P3221 SiO2(10-10) on P42/mnm MgF2(110), fit 2 by ML-r²SCAN+rVV10 with HSE06 band edges => valence offset (film less substrate) 1.6 eV
cubic sodium oxide (110)/tetragonal copper indium diselenide (110) heterointerface by ML-r²SCAN+rVV10 with HSE06 band edges => valence offset (film less substrate) -1.9 eV
Cmce P(010) on Pm-3m CsAu(100) by ML-r²SCAN+rVV10 with HSE06 band edges => valence offset (film less substrate) 0.6 eV
cubic sodium chloride (100)/orthorhombic Cu2CdSiSe4(010) heterointerface, lattice match 2 by ML-r²SCAN+rVV10 with HSE06 band edges => valence offset (film less substrate) -2.4 eV
cubic niobium iron antimonide (110)/cubic iridium triarsenide (110) heterointerface by ML-r²SCAN+rVV10 with HSE06 band edges => valence offset (film less substrate) -1.0 eV
orthorhombic tantalum(V) nitride (001)/cubic sodium hydride (100) heterointerface by ML-r²SCAN+rVV10 with HSE06 band edges => valence offset (film less substrate) 1.1 eV
orthorhombic Cd2GeAs4(001)/trigonal lanthanum oxyselenide (0001) heterointerface by ML-r²SCAN+rVV10 with HSE06 band edges => valence offset (film less substrate) 0.7 eV
cubic zinc sulfide (110)/hexagonal lead iodide (0001) [4H polytype] heterointerface, lattice match 2 by ML-r²SCAN+rVV10 with HSE06 band edges => valence offset (film less substrate) -0.1 eV